Machine-learning estimates.

formula & symmetry & method & remark & result \\
\hline
Sr2PtRuAs4 & Amm2 & ML-r2SCAN meta-GGA & - & energy of formation -0.81 eV per atom \\
Fm-3m Mg2Sn(110) on Fd-3m Ag2MoO4(110) & - & ML-r2SCAN+rVV10 & this method failed a lab check & work of separation 1.88 J/m² \\